# ML estimates for known or invented materials (not calculations)

Within ML-r²SCAN, Sc3Zn2Sn3 (Cmcm) is found to have an electrical resistivity times electron mean free path (ρ·λ) for transport along the best axis of 22.3 ×10⁻¹⁶ Ω m².
Within ML-r²SCAN, ScPd₂Au₂ (C2/m, No. 12) is found to have an electrical resistivity times electron mean free path (ρ·λ) for transport along the best axis of 12.5 ×10⁻¹⁶ Ω m².
Within ML-r²SCAN, Ni8Al2P (C2/m) is found to have an electrical resistivity times electron mean free path (ρ·λ) for transport along the best axis of 9.7 ×10⁻¹⁶ Ω m².
Within ML-r²SCAN, ZrSc2Ga (Cmcm) is found to have an electrical resistivity times electron mean free path (ρ·λ) for transport along the best axis of 16.9 ×10⁻¹⁶ Ω m².
DyFe₂Ge₂ (I4/mmm, No. 139) was studied in ML-r²SCAN, where its electrical resistivity times electron mean free path (ρ·λ) for transport along the best axis equals 16.8 ×10⁻¹⁶ Ω m².
Mo₅Ti (P2, No. 3) was studied in ML-r²SCAN, where its electrical resistivity times electron mean free path (ρ·λ) for transport along the best axis equals 8.7 ×10⁻¹⁶ Ω m².
Within ML-r²SCAN, OsCu₄Au (Cmmm, No. 65) is found to have an electrical resistivity times electron mean free path (ρ·λ) for transport along the best axis of 9.1 ×10⁻¹⁶ Ω m².
AgAcSe (C2/m, No. 12) was studied in ML-r²SCAN, where its electrical resistivity times electron mean free path (ρ·λ) for transport along the best axis equals 30.6 ×10⁻¹⁶ Ω m².
LaPt₃Sb (I4mm, No. 107) was studied in ML-r²SCAN, where its electrical resistivity times electron mean free path (ρ·λ) for transport along the best axis equals 16.6 ×10⁻¹⁶ Ω m².
Within ML-r²SCAN, TaCu (P21/m) is found to have an electrical resistivity times electron mean free path (ρ·λ) for transport along the best axis of 7.7 ×10⁻¹⁶ Ω m².
CaPdP (Pnma, No. 62) was studied in ML-r2SCAN+rVV10, where its electrical resistivity times electron mean free path (ρ·λ) for transport along the best axis equals 13.3 ×10⁻¹⁶ Ω m².
Within ML-r²SCAN, LaZn₃Sn₃ (R3̄m, No. 166) is found to have an electrical resistivity times electron mean free path (ρ·λ) for transport along the best axis of 17.7 ×10⁻¹⁶ Ω m².
Y₂PtZn₅ (Cmcm, No. 63) was studied in ML-r²SCAN, where its electrical resistivity times electron mean free path (ρ·λ) for transport along the best axis equals 11.9 ×10⁻¹⁶ Ω m².
MgPd₆Sb (P4/mmm, No. 123) was studied in ML-r²SCAN, where its electrical resistivity times electron mean free path (ρ·λ) for transport along the best axis equals 14.5 ×10⁻¹⁶ Ω m².
Within ML-r²SCAN, La₂Nb₈CoSi₆Rh₂ (I4mm, No. 107) is found to have an electrical resistivity times electron mean free path (ρ·λ) for transport along the best axis of 20.6 ×10⁻¹⁶ Ω m².
Lu₃CoC₄ (Immm, No. 71) was studied in ML-r²SCAN, where its electrical resistivity times electron mean free path (ρ·λ) for transport along the best axis equals 18.8 ×10⁻¹⁶ Ω m².
FeNiPd₃ (P2₁/m, No. 11) was studied in ML-r²SCAN, where its electrical resistivity times electron mean free path (ρ·λ) for transport along the best axis equals 10.6 ×10⁻¹⁶ Ω m².
Within ML-r²SCAN, ZrFeAl₂ (P2₁/m, No. 11) is found to have an electrical resistivity times electron mean free path (ρ·λ) for transport along the best axis of 25.1 ×10⁻¹⁶ Ω m².
Within ML-r²SCAN, Ca₃Mn₂Rh₄ (C2/m, No. 12) is found to have an electrical resistivity times electron mean free path (ρ·λ) for transport along the best axis of 19.4 ×10⁻¹⁶ Ω m².
Within ML-r²SCAN, Ti₂Zn (Cmcm, No. 63) is found to have an electrical resistivity times electron mean free path (ρ·λ) for transport along the best axis of 18.5 ×10⁻¹⁶ Ω m².
Sr₂YNiPO₃ (P4/nmm, No. 129) was studied in ML-r²SCAN, where its electrical resistivity times electron mean free path (ρ·λ) for transport along the best axis equals 20.1 ×10⁻¹⁶ Ω m².
La₃Pt₄Sn₄ (Immm, No. 71) was studied in ML-r²SCAN, where its electrical resistivity times electron mean free path (ρ·λ) for transport along the best axis equals 14.8 ×10⁻¹⁶ Ω m².
La₂Ru₂Zn (Immm, No. 71) was studied in ML-r²SCAN, where its electrical resistivity times electron mean free path (ρ·λ) for transport along the best axis equals 13.2 ×10⁻¹⁶ Ω m².
Within ML-r²SCAN, AlZr₂Ir₃ (P4/mmm, No. 123) is found to have an electrical resistivity times electron mean free path (ρ·λ) for transport along the best axis of 8.5 ×10⁻¹⁶ Ω m².
Within ML-r²SCAN, Zr₇In₃ (C2/m, No. 12) is found to have an electrical resistivity times electron mean free path (ρ·λ) for transport along the best axis of 19.2 ×10⁻¹⁶ Ω m².
Ca₂SnInN (P4/mmm, No. 123) was studied in ML-r²SCAN, where its electrical resistivity times electron mean free path (ρ·λ) for transport along the best axis equals 19.2 ×10⁻¹⁶ Ω m².
La₃HfTaSn₃Ir₈ (I4/mmm, No. 139) was studied in ML-r²SCAN, where its electrical resistivity times electron mean free path (ρ·λ) for transport along the best axis equals 13.8 ×10⁻¹⁶ Ω m².
Cr₆Ag₂Sn₃Se₁₆ (Cmme, No. 67) was studied in ML-r2SCAN+rVV10, where its electrical resistivity times electron mean free path (ρ·λ) for transport along the best axis equals 84 ×10⁻¹⁶ Ω m².
Within ML-r²SCAN, Mg₁₂CuIn₃ (P4/mmm, No. 123) is found to have an electrical resistivity times electron mean free path (ρ·λ) for transport along the best axis of 10.9 ×10⁻¹⁶ Ω m².
Within ML-r²SCAN, Ti₂Ga₃Al₄ (P1̄, No. 2) is found to have an electrical resistivity times electron mean free path (ρ·λ) for transport along the best axis of 17.0 ×10⁻¹⁶ Ω m².
Sr₂YNi₉ (R3̄m, No. 166) was studied in ML-r²SCAN, where its electrical resistivity times electron mean free path (ρ·λ) for transport along the best axis equals 16.7 ×10⁻¹⁶ Ω m².
Pt₄CrBi₅ (C2/m, No. 12) was studied in ML-r²SCAN, where its electrical resistivity times electron mean free path (ρ·λ) for transport along the best axis equals 19.5 ×10⁻¹⁶ Ω m².